Task: estimate the ML-DFT (r2SCAN) result for Ni<sub>8</sub>PdBe<sub>3</sub>Si<sub>4</sub> (space group P-1).
Answer: predicted energy gap 0.00 eV

Q: What does ML-DFT (r2SCAN) give for the dilute limit of Si doping in Au (space group Fm-3m)?
A: The solution energy relative to the elemental solute is 0.98 eV.

Q: What does ML-r2SCAN+U+rVV10 give for MoSeBr<sub>3</sub> (space group P2/c) (300 K)?
A: The lattice thermal conductivity without isotope scattering is 1.23 W/m-K.

Task: estimate the ML-DFT (r2SCAN) result for the dilute limit of Mo doping in Ti (space group P6<sub>3</sub>/mmc).
Answer: solution energy relative to the elemental solute 0.59 eV